Surrogate-model predictions

| Crystal | System | Method | Diffusion barrier [eV] |
|---|---|---|---|
| SiC | vacancy-assisted O on C sites (with V_C) in the 0 charge state, 3C | estimated r2SCAN | 3.98 |